Approximate values from a learned model for possibly hypothetical materials (not simulated directly):

an ML model of a dielectric-dependent hybrid + SOC run on β-(Al0.75In0.25)2O3/β-(Al0.75Ga0.25)2O3 interface grown on β-Al0.75Ga1.25O3(−201) (remark: this method failed a lab check) finished: conduction band offset of β-Al1.5Ga0.5O3 with respect to β-Al1.5In0.5O3 = 0.3 eV
an ML model of a dielectric-dependent hybrid + SOC run on Ba0.5Pb0.5HfO3/BaSnO3 interface grown on Sr0.5Pb0.5HfO3(001) (remark: this method failed a lab check) finished: conduction band offset of BaSnO3 with respect to Ba0.5Pb0.5HfO3 = -2.2 eV
an ML model of a dielectric-dependent hybrid + SOC run on BaZrO3/NaTa0.5Sb0.5O3 interface grown on Ba0.5Sr0.5Hf0.25Sn0.75O3(001) (remark: this method failed a lab check) finished: conduction band offset of NaTa0.5Sb0.5O3 with respect to BaZrO3 = -0.8 eV
an ML model of a dielectric-dependent hybrid + SOC run on LaGa0.5Sc0.5O3/PbSn0.25Ti0.75O3 interface grown on SrTiO3(001) (remark: this method failed a lab check) finished: conduction band offset of PbSn0.25Ti0.75O3 with respect to LaGa0.5Sc0.5O3 = -3.1 eV